Surrogate-model predictions

* 3C-SiC, vacancy-mediated Mo_Si (V_Si partner) [0]: ML-r2SCAN activation energy for migration 5.07 eV
* CdTe (F-43m), +3 state of interstitial Mo atoms, zinc-blende: ML-predicted r2SCAN migration barrier 1.15 eV
* Al2O3 (C2/m), lithium migration by the vacancy mechanism, θ-phase, on Al's site, paired with a vacancy of Al, charge -5: surrogate r2SCAN long-range migration barrier 2.27 eV
* TaN (P-6m2), Cu migration by the vacancy mechanism, WC-type, on N's site, paired with a vacancy of N: ML-r2SCAN energy barrier for diffusion (excluding formation) 4.59 eV
* SnO2, mobile interstitial W with charge +4, rutile: ML-r2SCAN rate-limiting migration barrier 1.52 eV
* HfSiO4, Fe atom at an interstitial site [+1], zircon-type: ML-predicted r2SCAN migration barrier 0.5 eV
* AlN (P63mc), hafnium migration by the interstitial mechanism, wurtzite, charge 0: ML-r2SCAN migration enthalpy 1.91 eV
* GaSb (F-43m), Cd interstitial in charge state +2, zinc-blende: ML-r2SCAN migration enthalpy 0.39 eV
* TiO2 (I41/amd), -1 state of As on the O site paired with a O vacancy, anatase: ML-r2SCAN migration barrier 2.88 eV
* HfO2, Si_O + V_O complex in the +2 charge state, polar orthorhombic: ML-predicted r2SCAN migration barrier 1.86 eV
* ZrN, Nb(N) diffusing via V(N), rock-salt: surrogate r2SCAN hopping barrier for long-range diffusion 4.02 eV
* β-Ga2O3, diffusing N interstitials with charge -3: ML-predicted r2SCAN activation energy for migration 1.49 eV
* bixbyite Sc2O3, Zr_int in the 0 charge state: ML-estimated HSE06 migration energy 1.95 eV
* bixbyite Y2O3, Cl_O–V_O pair [+1]: ML-predicted r2SCAN migration barrier 2.83 eV
* AlAs (F-43m), nitrogen migration by the vacancy mechanism, zinc-blende, on As's site, paired with a vacancy of As, charge -1: estimated r2SCAN long-range migration barrier 2.58 eV
* bixbyite In2O3, Ni interstitial [+3]: ML-estimated HSE06 migration barrier 1.09 eV
* MgO (Fm-3m), mobile interstitial Se with charge -2, rock-salt: ML-predicted HSE06 migration barrier 1.8 eV
* C (Fd-3m), interstitial Ru atoms in charge state +2, diamond-cubic: ML-r2SCAN migration barrier 3.18 eV
* silicon, Nb_Si-V_Si pair carrying total charge 0: ML-r2SCAN rate-limiting migration barrier 2.05 eV
* zinc-blende GaAs, Ta interstitial with charge +1: surrogate r2SCAN long-range migration barrier 1.61 eV
* Ru, Lu_Ru–V_Ru complex, hcp: ML-estimated r2SCAN migration barrier 2.61 eV
* CoSi2 (Fm-3m), Y migration by the vacancy mechanism, fluorite-type, on Si's site, paired with a vacancy of Si: ML-estimated r2SCAN energy barrier for diffusion (excluding formation) 2.28 eV